ML-r2SCAN with HSE06 band edges gives a missing zinc atom in AgZn2WO6 (space group P21/c) (in the growth limit that most favours this defect) (remark: further charges may be stable) a formation energy with the Fermi level at midgap of 2.29 eV. ML-r2SCAN with HSE06 band edges predicts that a missing barium atom in Ag2CdBa3Sc2S8 (space group P1) (in the growth limit that most favours this defect) (remark: further charges may be stable) has a formation energy with the Fermi level at midgap of 0.19 eV. an ML model of the study of a defect (r2SCAN, against HSE06's band edges) predicts that chlorine in an interstitial position in Si2ON2 (disilicon dinitride oxide) (space group Cmc21) (remark: further charges may be stable) has a defect formation energy for a midgap Fermi level, minimized over the allowed atomic chemical potentials of 3.65 eV. ML-r2SCAN with HSE06 band edges predicts that substitutional nitrogen on the oxygen site in Y12SnO20 (space group I23) (in the growth limit that most favours this defect) (remark: further charges may be stable) has a formation energy with the Fermi level at midgap of 2.87 eV. ML-r2SCAN with HSE06 band edges predicts that Na vacancy in CsNa2P11 (space group R32) (in the growth that favours it most) (remark: further charges may be stable) has a formation energy with the Fermi level at midgap of 0.56 eV. ML-r2SCAN+rVV10 with HSE06 band edges gives substitutional terbium on the thulium site in LaTmP2S2 (space group Pnma) (in the growth limit that most favours this defect) (remark: further charges may be stable) a formation energy with the Fermi level at midgap of 0.02 eV. ML-r2SCAN+rVV10 with HSE06 band edges predicts that an arsenic-on-tin antisite defect in ZnSnAs2 (zinc tin diarsenide) (space group I-42d) (in the growth limit that most favours this defect) (remark: further charges may be stable) has a formation energy with the Fermi level at midgap of 0.82 eV. ML-r2SCAN with HSE06 band edges gives substitutional niobium on the zirconium site in HfZr3O8 (space group I-42m) (in the growth limit that most favours this defect) (remark: further charges may be stable) a formation energy with the Fermi level at midgap of -0.21 eV.